ML estimates for materials that may not exist (not simulated directly)

Compound & Space group & Functional & Result \\
\hline
B4 Fe1 O10 Y2 & P2$_{1}$/c, monoclinic & ML-r2SCAN+U & ∂E$_{g}$/∂p -6 meV/GPa \\
mercury cadmium sulfide (Hg$_{5}$CdS$_{6}$) & C2, monoclinic & ML-DFT-HSE06 & estimated lowest direct bandgap 1.05 eV \\
intermetallic BaY$_{3}$Ir & Cmmm, orthorhombic & ML-DFT-r2SCAN & bulk resistivity × electron mean free path 33.5 ×10⁻¹⁶ Ω m² \\
thallium indium bismuth telluride (Tl$_{2}$In$_{2}$BiTe$_{13}$) & P2/m, monoclinic & ML-r2SCAN+rVV10 & longitudinal wave speed c$_{L}$ 2.56 km/s \\